1L-MoTe2 with an amorphous Ge0.7Si0.3O2 overlayer was studied in ML-r2SCAN with hybrid band edges (remark: a learned potential made the glass; this method failed a lab check), where its conduction band offset (barrier for electrons) equals 0.7 eV.

SiGe with an amorphous Sc0.8Al0.2O1.5 overlayer was studied in ML-r2SCAN with hybrid band edges (remark: a learned potential made the glass; this method failed a lab check), where its conduction band offset (barrier for electrons) equals 2.2 eV.

4H-SiC with an amorphous Al0.9Ho0.1O1.5 overlayer was studied in ML-r2SCAN with hybrid band edges (remark: a learned potential made the glass; this method failed a lab check; 4f levels left out), where its conduction band offset (barrier for electrons) equals 0.9 eV.

Si with an amorphous BeO overlayer was studied in ML-r2SCAN with hybrid band edges (remark: a learned potential made the glass; this method failed a lab check), where its conduction band offset (barrier for electrons) equals 3.0 eV.